Estimated by a model fitted to DFT

- α-Al2O3, Sc_Al-Ti_Al pair: ML-predicted HSE06 binding energy for Sc_Al(0) + Ti_Al(-1) → Sc_Al–Ti_Al(-1) 0.36 eV
- monoclinic HfO2, Te on O's site next to interstitial H: ML-HSE06 binding energy for Te_O(+4) + H_i(+1) → Te_O–H_i(+5) -0.42 eV